# Surrogate-model predictions for materials that may not exist (not simulated directly)

ML-r2SCAN meta-GGA predicts that Pd3Cu5 in Cmmm, orthorhombic has a T_vis of a 10 nm film of 27.8 %.